orthorhombic CsTaB₂O₆ [#31], antimony-on-boron substitution (Sb_B); ML-DFT-HSE06 (remark: further charges may be stable); transition level above valence band (+1/0): 2.5 eV